Neural-network predictions for materials that may not exist (not calculations).

ML-r2SCAN+rVV10 and r2SCAN predicts that LiCdAlTe3 (Cm) has an averaged LO-phonon energy E_LO of 27 meV.